Learned estimates of DFT results for materials that may not exist (not calculations)

Within ML-DFT-r2SCAN, TiSc2MnS6 (R3, rhombohedral) is found to have an elastic stiffness constant C33 of 128 GPa.